Learned estimates of DFT results (not simulated directly):

Calculations on a-SiAsSbTeS (atomic ratio Si:As:Sb:Te:S = 9:34:20:3:34) with ML-r²SCAN+D3 (remark: a learned potential made the glass) yield a formation energy of -0.1 eV/atom.